ML estimates for materials that may not exist (not simulated directly).

- amorphous Hf₀.₅₃Zr₀.₂₁Al₀.₁₆Ti₀.₁Ox: ML-r2SCAN+rVV10 (remark: a learned potential made the glass) elastic modulus 145 GPa
- amorphous Te52Ca25W23 oxide: ML-r2SCAN+rVV10 (remark: a learned potential made the glass) elastic modulus 43.8 GPa